Estimates, from a fitted model

# ML-estimated effective mass of electrons [m₀]; ML-estimated heat of formation [eV/atom]; ML-estimated band gap E_g [electronvolts]
Sn₀.₅₁Pb₀.₄₉Se | 0.078, -0.46, 0.23
Sr₀.₁₄₅Ca₁.₃₀₅Fe₁.₁Sn₀.₄₅O₄ | 6.6, -2.48, 2.12
CdGe₂S₄ | 0.389, -0.56, 2.50
HoN₂ | 0.55, -1.14, 1.30
Tl₃BiS₃ | 0.380, -0.38, 1.44
K6BiW3SeCl19 | 5.9, -1.50, 1.42
BiZn₂ScO₅ | 0.80, -2.18, 2.93
MoPrO₄Cl | 1.46, -2.68, 3.24
Mg₁.₉Cd₀.₁Sn | 0.353, -0.24, 0.37
AlAs₀.₁Sb₀.₉ | 0.286, -0.29, 1.61
Er₂CdTe₄ | 0.228, -1.24, 1.17
Si₀.₉Al₀.₁ | 0.367, 0.00, 0.83
Li₃P₁₁ | 0.57, -0.31, 1.52
Cr₂MgSe₄ | 0.486, -0.93, 1.41
CdSb2 | 0.154, -0.03, 0.58
Y₀.₉₉Eu₀.₀₁OBr | 0.95, -3.32, 5.72
Dy₁.₉₆Ho₀.₀₄O₃ | 0.53, -3.88, 5.05
WHg₃N₄ | 0.443, 0.27, 1.75
Ta₃I₈ | 2.24, -0.53, 0.55
ClTbTe | 0.63, -2.02, 1.76
NiBa₂As₂O₆ | 5.1, -2.16, 2.95
Pb₀.₉₈Eu₀.₀₂Te | 0.057, -0.39, 0.35
HgMnCsCl₅ | 0.66, -1.50, 3.63
HgFe2S4 | 1.82, -0.47, 0.80